In1 Sb1 Se5 Si1 in P1̄, no. 2; ML-r²SCAN+rVV10; Debye temperature ΘD based on the mean phonon frequency ⟨ω⟩: 297 K